{"compound": "GaAs/InAsP (75% P) heterojunction, coherently strained to (001)-oriented GaAs", "method": "ML-HSE06 + SOC", "remark": "this method failed a lab check", "hole barrier from the first layer into the second [eV]": 0.09}
{"compound": "AlP/In0.5Al0.25Ga0.25As heterojunction, coherently strained to (001)-oriented InP", "method": "ML-HSE06 + SOC", "remark": "this method failed a lab check", "hole barrier from the first layer into the second [eV]": -0.48}